Predictions of a model fitted to DFT for possibly hypothetical materials:

Q: What does ML-r2SCAN+rVV10 with HSE06 band edges give for the bismite-structured Bi2O3(010)/Ni(001) interface?
A: The electron barrier is 1.26 eV.

Q: What does ML-r2SCAN+rVV10 with HSE06 band edges give for the wolframite-structured InTaO4(010)/Pd(001) interface?
A: The electron barrier is 2.33 eV.

Q: What does ML-r2SCAN+rVV10 with HSE06 band edges give for the olivine-structured BeAl2O4(100)/Pb(001) interface?
A: The electron barrier is 4.98 eV.

Q: What does ML-r2SCAN+rVV10 with HSE06 band edges give for the HfO2(001) (tetragonal zirconia type)/Fe(110) interface?
A: The electron barrier is 1.85 eV.

Q: What does ML-r2SCAN+rVV10 with HSE06 band edges give for the antifluorite-structured Li2O(111)/TiN(001) interface?
A: The electron barrier is 3.31 eV.

Q: What does ML-r2SCAN+rVV10 with HSE06 band edges give for the spinel-structured MgAl2O4(001)/Mo(110) interface?
A: The electron barrier is 2.84 eV.

Q: What does ML-r2SCAN+rVV10 with HSE06 band edges give for the β-YF3-structured YF3(111)/Ru(0001) interface?
A: The electron barrier is 4.17 eV.

Q: What does ML-r2SCAN+rVV10 with HSE06 band edges give for the X1 oxyorthosilicate-structured La2SiO5(−101)/Ca(111) interface?
A: The electron barrier is 1.33 eV.

Q: What does ML-r2SCAN+rVV10 with HSE06 band edges give for the orthorhombic perovskite-structured LaScO3(100)/Os(0001) interface?
A: The electron barrier is 2.49 eV.

Q: What does ML-r2SCAN+rVV10 with HSE06 band edges give for the Zr-terminated orthorhombic perovskite-structured CaZrO3(010)/Ba(110) interface?
A: The electron barrier is 0.66 eV.

Task: estimate the ML-r2SCAN+rVV10 with HSE06 band edges result for the zinc blende-structured BAs(110)/Pb(001) interface.
Answer: electron barrier 1.50 eV

Task: estimate the ML-r2SCAN+rVV10 with HSE06 band edges result for the rutile-structured SnO2(110)/Rh(001) interface.
Answer: electron barrier 0.10 eV

Task: estimate the ML-r2SCAN+rVV10 with HSE06 band edges result for the Sr-terminated orthorhombic perovskite-structured SrHfO3(010)/Sn(100) interface.
Answer: electron barrier 2.17 eV

Q: What does ML-r2SCAN+rVV10 with HSE06 band edges give for the C(111) (diamond type)/Sn(100) interface?
A: The electron barrier is 3.90 eV.

Task: estimate the ML-r2SCAN+rVV10 with HSE06 band edges result for the rock salt-structured LiF(110)/Os(0001) interface.
Answer: electron barrier 6.29 eV

Q: What does ML-r2SCAN+rVV10 with HSE06 band edges give for the orthorhombic perovskite-structured YAlO3(100)/Fe(110) interface?
A: The electron barrier is 3.04 eV.

Task: estimate the ML-r2SCAN+rVV10 with HSE06 band edges result for Rh(001) on Al2O3(0001) (corundum structure).
Answer: electron barrier 5.43 eV

Q: What does ML-r2SCAN+rVV10 with HSE06 band edges give for the orthorhombic perovskite-structured CaTiO3(100)/Ni(111) interface?
A: The electron barrier is 0.24 eV.

Task: estimate the ML-r2SCAN+rVV10 with HSE06 band edges result for Cu(111) on Sr-ended SrZrO3(010) (orthorhombic perovskite structure).
Answer: electron barrier 2.11 eV

Q: What does ML-r2SCAN+rVV10 with HSE06 band edges give for Cu3Au(111) on LiTaO3(10−10) (lithium niobate structure)?
A: The electron barrier is 1.56 eV.

Task: estimate the ML-r2SCAN+rVV10 with HSE06 band edges result for Cu(111) on V2O5(001) (shcherbinaite structure).
Answer: electron barrier 0.49 eV

Task: estimate the ML-r2SCAN+rVV10 with HSE06 band edges result for the fluorite-structured SrF2(110)/Os(0001) interface.
Answer: electron barrier 4.16 eV

Task: estimate the ML-r2SCAN+rVV10 with HSE06 band edges result for the litharge-structured PbO(001)/TiN(001) interface.
Answer: electron barrier 0.05 eV

Task: estimate the ML-r2SCAN+rVV10 with HSE06 band edges result for the orthorhombic perovskite-structured CaZrO3(001)/Ag(001) interface.
Answer: electron barrier 2.01 eV